Estimated by a model fitted to DFT

Task: estimate the ML-estimated HSE06 result for a Li substitutional on In complexed with a Re substitutional on In in InP (indium(III) phosphide) (remark: shallow levels aren't counted).
Answer: (0/-) acceptor level above the valence band 1.13 eV

Q: What does estimated HSE06 give for a F substitutional on C complexed with an O substitutional on C in 4H-silicon carbide?
A: The binding energy of the complex (positive = bound) for F_C^{•} + O_C^{••} -> (F_C-O_C)^{•••} is -0.1 eV.

Q: What does surrogate HSE06 give for a C substitutional on Hf complexed with a F substitutional on O in monoclinic hafnia in No. 14?
A: The binding energy of the complex (positive = bound) for EF = Ev + Eg/2 is 0.77 eV.

Q: What does ML-estimated r²SCAN give for diffusion of interstitial Al in monoclinic zirconium dioxide (3+ charge state)?
A: The migration barrier is 2.19 eV.

Task: estimate the ML-HSE06 result for a Cd substitutional on Ga complexed with a F interstitial defect in β-gallium(III) oxide in No. 12 (remark: shallow levels aren't counted).
Answer: (-/2-) double acceptor level above the valence band 1.79 eV

Task: estimate the ML-predicted HSE06 result for a substitutional As dopant complexed with a Cr interstitial defect in Ge (germanium).
Answer: binding energy of the complex (positive = bound) for neutral defects 0.26 eV

Q: What does ML-estimated HSE06 give for a substitutional Hf dopant complexed with a substitutional O dopant in Si (silicon) (remark: shallow levels aren't counted)?
A: The (2+/+) double donor level below the conduction band is 1.04 eV.

Q: What does ML-HSE06 give for a Zn substitutional on Cu complexed with an O vacancy defect in cuprite copper(I) oxide?
A: The binding energy of the complex (positive = bound) for p-type limit, EF = Ev is 0.21 eV.

Q: What does surrogate HSE06 give for a Mn substitutional on Ga complexed with a Na substitutional on Ga in GaN (gallium(III) nitride) (remark: shallow levels aren't counted)?
A: The (2-/3-) triple acceptor level above the valence band is 2.95 eV.

Task: estimate the ML-HSE06 result for diffusion of interstitial Ti in zircon-type ZrSiO4 (3+ charge state).
Answer: migration barrier 0.63 eV

Q: What does surrogate HSE06 give for Mg on Si's site next to interstitial Si in alpha-quartz SiO2 in P3221 (remark: shallow levels aren't counted)?
A: The (0/-) acceptor level above the valence band is 5.6 eV.

Q: What does ML-predicted HSE06 give for In on Al's site next to interstitial Li in wurtzite AlN in P63mc?
A: The binding energy of the complex (positive = bound) for neutral defects is 0.16 eV.

Task: estimate the ML-HSE06 result for a Ge substitutional on In complexed with a Ga vacancy defect in InGaZnO4 (IGZO) in No. 10 (compositionally ordered alloy) (remark: shallow levels aren't counted).
Answer: (2+/+) double donor level below the conduction band 2.79 eV

Task: estimate the ML-estimated HSE06 result for an Ag substitutional on Ga complexed with a H interstitial defect in GaP (gallium(III) phosphide) (remark: shallow levels aren't counted).
Answer: (0/-) acceptor level above the valence band 0.36 eV

Q: What does ML-estimated HSE06 give for a P substitutional on Al complexed with an O vacancy defect in theta-aluminum oxide?
A: The binding energy of the complex (positive = bound) for P_Al′′ + Vac_O^{×} -> (P_Al-Vac_O)′′ is 1.79 eV.

Q: What does estimated HSE06 give for Ag on Mg's site next to Nb on Mg's site in MgO in Fm-3m?
A: The binding energy of the complex (positive = bound) for neutral defects is 3.67 eV.

Q: What does surrogate HSE06 give for a C substitutional on As complexed with a Zr substitutional on Ga in GaAs (gallium(III) arsenide)?
A: The binding energy of the complex (positive = bound) for neutral defects is 1.84 eV.

Task: estimate the surrogate r²SCAN result for diffusion of interstitial Zr in ZnSe (zinc(II) selenide) (4+ charge state).
Answer: migration barrier 1.72 eV

Task: estimate the estimated HSE06 result for a Mg substitutional on Sn complexed with a Zn substitutional on Sn in rutile stannic oxide.
Answer: binding energy of the complex (positive = bound) for n-type limit, EF = Ec -1.52 eV

Task: estimate the ML-HSE06 result for an I substitutional on O complexed with a Re substitutional on La in rhombohedral LAO.
Answer: binding energy of the complex (positive = bound) for neutral defects 2.21 eV

Q: What does estimated HSE06 give for a C substitutional on B complexed with a W substitutional on B in c-boron nitride (remark: shallow levels aren't counted)?
A: The (3+/2+) triple donor level above the valence band is 1.72 eV.

Task: estimate the surrogate HSE06 result for Al on Si's site next to interstitial Li in beta-Si3N4 in P63/m.
Answer: binding energy of the complex (positive = bound) for Al_Si′ + Li_i^{•} -> (Al_Si-Li_i)^{×} 0.77 eV

Q: What does estimated HSE06 give for a La substitutional on Zr complexed with a K interstitial defect in HfZrO4 (HZO) in No. 7 (compositionally ordered alloy)?
A: The binding energy of the complex (positive = bound) for EF = Ev + Eg/2 is 0.29 eV.

Q: What does ML-predicted HSE06 give for an Al substitutional on In complexed with a Li interstitial defect in bixbyite indium(III) oxide in No. 206?
A: The binding energy of the complex (positive = bound) for Fermi level at the host's own trapped hole's level is -0.1 eV.

Task: estimate the estimated HSE06 result for a Te substitutional on O complexed with a W substitutional on La in hexagonal lanthana in No. 164 (remark: shallow levels aren't counted).
Answer: (3-/5-) transition level above the valence band 5.23 eV

Q: What does surrogate HSE06 give for a Mn interstitial defect complexed with a Ni interstitial defect in anatase titania in No. 141?
A: The binding energy of the complex (positive = bound) for Mn_i^{••} + Ni_i^{••} -> (Mn_i-Ni_i)^{••••} is -0.31 eV.

Task: estimate the ML-estimated HSE06 result for La on Mo's site next to Sn on Mo's site in 2H-MoS2 in P63/mmc (remark: shallow levels aren't counted).
Answer: (0/-) acceptor level above the valence band 0.27 eV